Compound	Space group	System	Method	Remark	Ionization potential [eV]
FeGdTeO6 (0001)	P-31c	-	ML-r2SCAN+U+rVV10	-	5.78
SmZnW2O8	P-1	(100) surface	ML-r2SCAN meta-GGA	4f levels left out	4.74
Zn2Ge3Te5 (11-20)	R3m	-	ML-r2SCAN+rVV10	-	5.04
AlMnSi (11-20)	P3212	-	ML-r2SCAN meta-GGA	-	4.61
Cs2ScInTe4	Pbcm	(100) surface	ML-r2SCAN+rVV10	-	4.31
Ba2ScInTe5	Cmc21	(010) surface	ML-r2SCAN meta-GGA	-	5.11
Nb6Cl13F (010)	C2221	-	ML-r2SCAN+rVV10	-	5.34
Se2GeO6	Pbcn	(130) surface	ML-r2SCAN+rVV10	-	7.47
AlGa2Fe (100)	P42nm	-	ML-r2SCAN meta-GGA	-	4.41
PaSc3Rb3Te8 (10-14)	R-3m	-	ML-r2SCAN meta-GGA	-	3.54
MoScSrNaO6 (210)	F-43m	-	ML-r2SCAN meta-GGA	-	5.48
Si3C2S2 (102)	P-4m2	-	ML-r2SCAN+rVV10	-	5.50
Al4P2Te3 (103)	Imm2	-	ML-r2SCAN+rVV10	-	5.47
BiAuOSe	P21	(001) surface	ML-r2SCAN meta-GGA	-	5.44
Ta6Ca2BaO18 (13-41)	R3m	-	ML-r2SCAN+rVV10	-	6.58
RbC2N7O6 (102)	P-1	-	ML-r2SCAN meta-GGA	-	7.44
MgBe4Se5	P21	(001) surface	ML-r2SCAN+rVV10	-	6.40
Sm2O3 (01-12)	R-3c	-	ML-r2SCAN meta-GGA	4f levels left out	4.58
Sr4LiSiS4 (100)	Pban	-	ML-r2SCAN+rVV10	-	3.35
Mg4Te3S	P-4m2	(114) surface	ML-r2SCAN+rVV10	-	6.06
Ga2Te3 (11-20)	P61	-	ML-r2SCAN+rVV10	-	5.29
RuCuO3 (10-1)	P-1	-	ML-r2SCAN meta-GGA	-	5.41
NbLaO4 (011)	P21/c	-	ML-r2SCAN meta-GGA	-	6.97
MgBaSe2 (101)	Pnma	-	ML-r2SCAN meta-GGA	-	4.69
AlHg2AgTe4 (010)	Pc	-	ML-r2SCAN+rVV10	-	5.30
Rb4ZnSeS2	P-1	(001) surface	ML-r2SCAN meta-GGA	-	3.09
GaGdSrGeO6 (211)	P4/nmm	-	ML-r2SCAN meta-GGA	-	6.16
Be2CSiScN5 (301)	C2	-	ML-r2SCAN meta-GGA	-	5.23
SrTe2O5 (11-1)	C2/c	-	ML-r2SCAN meta-GGA	-	5.80
MgLi3P9 (10-10)	P-3m1	-	ML-r2SCAN+rVV10	-	4.49
Cr7Mg5O16 (150)	C2221	-	ML-r2SCAN meta-GGA	-	4.27
Hf7Ra2O16 (11-20)	R-3	-	ML-r2SCAN meta-GGA	-	5.33